Machine-learning estimates, not calculations

surrogate r2SCAN+rVV10 gives the monoclinic CoGe(100)/tetragonal FeGa3(101) interface (remark: this method failed a lab check: work of separation) a work per unit area to separate the interface into two free surfaces of 3.07 J m⁻².

surrogate r2SCAN+rVV10 predicts that the monoclinic Nb2Se(100)/tetragonal MnF2(100) interface (remark: this method failed a lab check: work of separation) has a work per unit area to separate the interface into two free surfaces of 1.11 J m⁻².

surrogate r2SCAN+rVV10 predicts that P63/mmc Pt2Si3(0001) on P63/mmc Tl(10-10) has a work per unit area to separate the interface into two free surfaces of 1.41 J m⁻².

surrogate r2SCAN+rVV10 gives the trigonal BaSb2O6(10-11)/cubic K2Pt(110) interface a work per unit area to separate the interface into two free surfaces of 0.79 J m⁻².

surrogate r2SCAN+rVV10 predicts that the rhombohedral Bi3Se4(0001)/hexagonal YSi2(10-11) interface has a work per unit area to separate the interface into two free surfaces of 0.67 J m⁻².

surrogate r2SCAN+rVV10 predicts that the cubic Al(100)/cubic LaSe(100) interface has a work per unit area to separate the interface into two free surfaces of 1.29 J m⁻².

surrogate r2SCAN+rVV10 predicts that the cubic ThRh3(100)/tetragonal Co2B(101) interface has a work per unit area to separate the interface into two free surfaces of 4.91 J m⁻².

surrogate r2SCAN+rVV10 predicts that I4/mcm CoSn2(101) on I4/mmm Ba2SnO4(001) (remark: this method failed a lab check: work of separation) has a work per unit area to separate the interface into two free surfaces of 0.67 J m⁻².